A fitted model's guesses for known or invented materials (not first-principles results):

Calculations on a neutral O vacancy in Sr2ZnRhO6 (P21/c) (O-rich) with ML-r2SCAN yield a formation energy of 1.6 eV. With ML-r2SCAN+rVV10, we obtain for the NbB(010)/Sr3Ti2O7(001) interface (remark: this method failed a lab check) a work of separation of 1.6 J/m². With ML-r2SCAN, we obtain for SiO2/HfO2 (amorphous, oxide dipole layer with U/Sc = 75/25) (remark: a learned potential made the glass; this method failed a lab check; the HfO2 is largely crystalline) a threshold shift of -0.18 V. With an ML model of the study of adsorption in HSE06+D4 (starting from r2SCAN's structures), we obtain for the (101) face of CuNbO3 (C2/m) an adsorption energy of H by HSE06+D4 of 0.2 eV. With ML-r2SCAN, we obtain for RuPoZrO6 (C2) a formation energy of -1.9 eV per atom. Calculations on the Zn0.75Mg0.25O/Al0.875In0.125N interface, (0001) orientation, at the in-plane lattice constant of GaN with ML-HSE06+SOC (remark: this method failed a lab check) yield an electron barrier from the first layer into the second of 0.7 eV. With ML-r2SCAN+rVV10 with HSE06 band edges, we obtain for a Mg substitutional on In (MgIn) in AgInTeSe (Cc) (in the growth limit that most favours this defect) (remark: further charges may be stable) a formation energy with Fermi level in mid gap of 0.7 eV. Calculations on Ir2P(110)/TeO2(101) with ML-r2SCAN+rVV10 with HSE06 band edges (remark: this method failed a lab check) yield an electron barrier of 2.0 eV. With ML-r2SCAN+rVV10 with HSE06 band edges, we obtain for monolayer WSi2N4 on Nb2CS2 (remark: this method failed a lab check) an electron barrier of 2.4 eV. With ML-r2SCAN, we obtain for the (100) face of CrPtCo4GaSn (P4/mmm) a surface energy of 1.8 J/m². With ML-RPBE, we obtain for the (111) face of CoTi2Ta3O12 (P-1) an adsorption energy of C by RPBE of 4.1 eV. Calculations on W6MoCr (Cmmm) with ML-r2SCAN yield a shear modulus of 151 GPa. Calculations on the (103) face of HgInAlTe4 (I-4) with ML-r2SCAN+rVV10 yield a surface energy of 0.5 J/m². With ML-r2SCAN, we obtain for Ti6AgBi (Amm2) a plasma frequency of 1.6 eV. With ML-HSE06+SOC, we obtain for Si0.84375Ge0.0625Sn0.09375/In0.3125Ga0.6875P on Ge(110) (remark: this method failed a lab check) an electron barrier from the first layer into the second of 0.5 eV. Calculations on LaSrPdAu (Amm2) with ML-r2SCAN yield an estimated band gap of 0.0 eV. With ML-r2SCAN, we obtain for Zr4IrSi4 (R3) a bulk modulus of 156 GPa. Calculations on SrMg2Hf2O7 (I4/mmm) with ML-r2SCAN+U+rVV10 yield a shear modulus of 103 GPa. Calculations on Ca/ZnO(0001) with ML-r2SCAN with HSE06 band edges (remark: this method failed a lab check) yield an electron barrier of 0.0 eV. Calculations on the Hf5Ge3(10-10)/ε-GaSe(0001) interface with ML-r2SCAN+rVV10 (remark: this method failed a lab check) yield a work of separation of 1.5 J/m². Calculations on K3Sr3Ga2P5 (P1) with ML-r2SCAN and r2SCAN+rVV10 yield a static dielectric constant of 13. Calculations on amorphous Al80S20 oxynitride with 9% N with an ML model of a learned potential yield a density of 2.9 g/cm³. Calculations on Ti2FeNiPbSb (R3m) with ML-r2SCAN yield a bulk modulus of 119 GPa. Calculations on melt-quenched amorphous HfNbTiTaOx (Hf:Nb:Ti:Ta = 71:14:9:6) with ML-r2SCAN+rVV10 (remark: a learned potential made the glass) yield a density of 8.2 g/cm³.